Estimated by a model fitted to DFT

## calcium(001) bonded to titanium disilicide (111) (C49 type)
surrogate r²SCAN+rVV10 results
remark: this method has passed no lab check, and failed one on pairs that react
work of separation: 2.01 J/m²

## anti-ThCr2Si2-type La₂BiO₂(103)/cubic AuZn(110) interface
surrogate r²SCAN+rVV10 results
work of separation: 1.31 J/m²

## hexagonal YCu₅(101̄0)/orthorhombic disilicon dinitride oxide (110) interface
surrogate r²SCAN+rVV10 results
remark: this method failed a lab check: work of separation
work of separation: 2.68 J/m²

## orthorhombic Ag₃Sn(100)/orthorhombic Ba₃P₄(010) interface
surrogate r²SCAN+rVV10 results
remark: this method failed a lab check: work of separation
work of separation: 0.86 J/m²

## cubic dititanium carbide (111)/hexagonal potassium antimonide (0001) interface
surrogate r²SCAN+rVV10 results
remark: this method failed a lab check: work of separation
work of separation: 0.83 J/m²

## rhombohedral Ba₃Nb₂O₈(0001)/scheelite calcium tungstate (001) interface
surrogate r²SCAN+rVV10 results
work of separation: 0.48 J/m²

## rhombohedral SnSb₂Te₄(0001)/cubic magnesium sulfide (100) interface
surrogate r²SCAN+rVV10 results
work of separation: 0.3 J/m²

## hexagonal copper(II) sulfide (0001)/rhombohedral La₂GeI₂(0001) interface
surrogate r²SCAN+rVV10 results
remark: this method failed a lab check: work of separation
work of separation: 0.32 J/m²